Formula; Symmetry; System; Method; Remark; Result
In(101) on BaAgP(0001); -; -; ML-r2SCAN+rVV10 with HSE06 band edges; this method failed a lab check; φBn 0.79 eV
NaPrTe2; R-3m, No. 166; -; ML-HSE; 4f levels left out; estimated band gap 1.70 eV
CuAlS2 (copper aluminium disulphide); Amm2, No. 38; (111) slab, from the bulk band edges; ML-HSE; -; ionization energy 5.89 eV
(001)-oriented Mn4Pt15Zn surface; P4/mmm, No. 123; -; ML-r²SCAN; -; work function Φ 4.75 eV
amorphous Hf49Nb34Si17 oxide; -; -; ML-r2SCAN with HSE06's shift; "a learned potential made the glass; this method failed a lab check"; estimated Tauc gap 4.44 eV
BiBa7O3F13; P21, No. 4; -; ML-r²SCAN; -; r2SCAN-calculated ε_inf 2.59
NaCl(110)/Ca2Ge(011) stack; -; -; ML-r2SCAN+rVV10 with HSE06 band edges; -; VBM of NaCl relative to Ca2Ge -5.73 eV
amorphous SiS (atomic ratio Si:S = 12:88); -; -; an ML model of a learned potential; -; density (d) 1.86 g/cc
PrCd(100) on BaHI(001); -; -; ML-r2SCAN+rVV10 with HSE06 band edges; "this method failed a lab check; 4f levels left out"; φBn 0.31 eV
Sr2Nb5Ni3B5; C2/m, No. 12; -; ML-r²SCAN; -; G 61 GPa
Ni23Ge6SbTe9; Amm2; -; ML-r2SCAN+rVV10; -; G 37.4 GPa
(111)-oriented β-potassium tetrahydridoborate surface; -; -; ML-r²SCAN; -; surface energy per unit area 0.17 J m-2
Rb6LiYHg2F47; I-4m2, No. 119; -; ML-HSE; -; estimated band gap 1.90 eV
GaMgBePN4; I-4, No. 82; -; ML-r²SCAN; -; estimated band gap 4.05 eV
(10-11)-oriented FeGa surface; P6/mmm, No. 191; -; ML-r²SCAN; -; surface energy per unit area 1.69 J m-2
(0001)-oriented Ce2CH2 surface; P-3m1, No. 164; -; ML-r²SCAN; -; surface energy per unit area 0.66 J m-2